Crystal	Symmetry	Method	F_vib(600 K) [meV atom⁻¹]
Na2Zr(NH2)6	R-3c	ML-DFT-r2SCAN	115
Sr₃CaMg₄Sn₄	P1̄, #2	ML-DFT-r2SCAN	-194
Ag₂MgSnTe₃S	Cm, #8	ML-r2SCAN+rVV10	-220
TbMoO4F	P21/c	ML-DFT-r2SCAN	-60
SrTb₂O₄	Pnma, #62	ML-DFT-r2SCAN	-91
AgTbTe₂	R3̄m, #166	ML-r2SCAN+rVV10	-258
SrAcCdGaO₅	Cm, #8	ML-DFT-r2SCAN	-98
Ga₅TiO₄	P3̄m1, #164	ML-DFT-r2SCAN	-103
CaAl2	Fd-3m	ML-DFT-r2SCAN	-117
HoScS3	Pnma	ML-DFT-r2SCAN	-131
KErTe₂	R3̄m, #166	ML-r2SCAN+rVV10	-232
LaNiBWO₇	P2₁2₁2₁, #19	ML-r2SCAN+U	-26
KBaVO₄	Pnma, #62	ML-r2SCAN+U	-93
Ni₃O(OH)₂I₂	C2/m, #12	ML-DFT-r2SCAN	-36
orthorhombic barium plutonate	-	ML-r2SCAN+U	-121
CaNF	C2/m	ML-DFT-r2SCAN	-65
lithium chloride	Fm3̄m, #225	ML-DFT-r2SCAN	-127
Cu₂Be₇O₉	P4̄b2, #117	ML-r2SCAN+U	37
Rb₃GeF₇	Cm, #8	ML-DFT-r2SCAN	-136
auric selenide	Fdd2, #43	ML-r2SCAN+rVV10	-207
RbLi₃Mn₄P₈O₂₈	P2₁/c, #14	ML-r2SCAN+U	-3
dicalcium germanate	Imma, #74	ML-DFT-r2SCAN	-41
Au₂GaBSe₄	I4̄, #82	ML-DFT-r2SCAN	-182
Mg₂GaAsN₄	Pmn2₁, #31	ML-DFT-r2SCAN	-5